Estimated by a model fitted to DFT

cubic GaAs, H at an interstitial site as a nearest neighbour of P occupying one Ga site / ML-estimated HSE06 / complex binding energy for total charge +1 1.66 eV
monoclinic HfO2, Lu occupying one Hf site in the first coordination shell of Mg occupying one Hf site / estimated HSE06 / binding energy associated with Lu_Hf(-1) + Mg_Hf(+1) → Lu_Hf–Mg_Hf(0) 0.74 eV
monoclinic Ga2O3, Mn_Ga-W_Ga pair / surrogate HSE06 / binding energy (attraction positive) for Mn_Ga(0) + W_Ga(+2) → Mn_Ga–W_Ga(+2) 0.39 eV
α-Al2O3, La_Al-Cu_i complex / ML-predicted HSE06 / complex binding energy with E_F at the conduction band's bottom 0.76 eV
Si (silicon), complex formed by vanadium on a lattice site and palladium on a lattice site / ML-estimated HSE06 / association energy ((Pd_Si–vanadium_Si)^{+} formed from Pd_Si^{0} + vanadium_Si^{+}, energy released on pairing) 0.9 eV
2H-MoS2, La-on-Mo substitution paired with Nb on the Mo sublattice at nearest-neighbour distance / ML-predicted HSE06 / fixed-charge binding energy for La_Mo(0) + Nb_Mo(-1) → La_Mo–Nb_Mo(-1) 0.12 eV
cubic InP (F-43m), nearest-neighbor pair of Ga replacing a P atom and Cd at an In site / ML-predicted HSE06 / defect-pair binding energy for Cd_In(-1) + Ga_P(-1) → Cd_In–Ga_P(-2) -0.19 eV
α-quartz SiO2 (P3221), Ga_Si substitutional defect next to an extra Cr atom between lattice sites / estimated HSE06 / binding energy for E_F pinned at the conduction band's bottom -0.08 eV